Formula & Symmetry & System & Method & Remark & Result \\
\hline
Lu2O2S & P63/mmc & interstitial H, in the growth that favours it most & ML-r2SCAN with HSE06 band edges & further charges may be stable & formation energy with Fermi level in mid gap 1.77 eV \\
cubic lanthanum trifluoride & Pm$\bar{3}$m & $\mathrm{Zr_{La}}$ defect, Δμ at the growth limit of lowest defect ΔH$_{f}$ & ML-r2SCAN with HSE06 band edges & further charges may be stable & formation energy with Fermi level in mid gap -1.44 eV \\
Mg3Se2S & Cc & S vacancy, in the growth that favours it most & ML-r2SCAN with HSE06 band edges & further charges may be stable & formation energy with Fermi level in mid gap 1.29 eV \\
Ga12PbO20 & I23 & Pb vacancy, in the growth that favours it most & ML-r2SCAN with HSE06 band edges & further charges may be stable & formation energy with Fermi level in mid gap 5.50 eV \\
monoclinic iron tetraphosphide & C2/c & $\mathrm{Li_{i}}$ defect & an ML model of the study of a defect (r2SCAN, against HSE06's band edges) & further charges may be stable & defect's formation energy in mid-gap, under the growth that favours it 1.32 eV \\
trigonal Al2 Mg2 Se5 & P$\bar{3}$m1 & $\mathrm{Si_{Al}}$ defect, Δμ at the growth limit of lowest defect ΔH$_{f}$ & ML-r2SCAN+rVV10 with HSE06 band edges & further charges may be stable & formation energy with Fermi level in mid gap 0.72 eV \\
tetragonal Ca4 Ge1 P4 & P4$_{2}$/nmc & $\mathrm{C_{P}}$ defect, Δμ at the growth limit of lowest defect ΔH$_{f}$ & ML-r2SCAN with HSE06 band edges & further charges may be stable & formation energy with Fermi level in mid gap 3.15 eV \\
orthorhombic Cs9 Fe3 Ga2 Se10 Te1 & Pnma & $\mathrm{Se_{Fe}}$ defect, Δμ at the growth limit of lowest defect ΔH$_{f}$ & ML-r2SCAN with HSE06 band edges & further charges may be stable & formation energy with Fermi level in mid gap 1.15 eV \\
tetragonal ordered Mg$_{0.25}$Zn$_{0.75}$Se & I$\bar{4}$2m & $\mathrm{Na_{Mg}}$ defect, Δμ at the growth limit of lowest defect ΔH$_{f}$ & ML-r2SCAN with HSE06 band edges & further charges may be stable & formation energy with Fermi level in mid gap 0.55 eV \\
cuspidine-type Nd$_{4}$Al$_{2}$O$_{9}$ & - & $\mathrm{S_{O}}$ defect, Δμ at the growth limit of lowest defect ΔH$_{f}$ & ML-r2SCAN+rVV10 with HSE06 band edges & further charges may be stable & formation energy with Fermi level in mid gap 1.47 eV \\
HgZn3Se4 & Pmn21 & Bi on Se's site & an ML model of the study of a defect (r2SCAN+rVV10, against HSE06's band edges) & further charges may be stable & defect's formation energy in mid-gap, under the growth that favours it 2.53 eV \\
orthorhombic Cd4 O1 S3 & Pmn2$_{1}$ & $\mathrm{Ag_{Cd}}$ defect & an ML model of the study of a defect (r2SCAN, against HSE06's band edges, with one trapped carrier's self-interaction removed) & further charges may be stable & defect's formation energy in mid-gap, under the growth that favours it 1.56 eV \\